Within ML-r2SCAN meta-GGA, Dion–Jacobson CsLaTa2O7 is found to have a clamped-ion dielectric permittivity ε(∞) of 3.98.
Within ML-r2SCAN meta-GGA, RbHg2Br5 (P21/m, No. 11) is found to have a clamped-ion dielectric permittivity ε(∞) of 3.89.
Within ML-r²SCAN+U and HSE06, Mg5O8 (P21/m, No. 11) is found to have a clamped-ion dielectric permittivity ε(∞) of 2.79.
Within ML-r2SCAN meta-GGA, K2Rb2Ba3Ta6O20 (P-1, No. 2) is found to have a r2SCAN electronic dielectric constant of 3.74.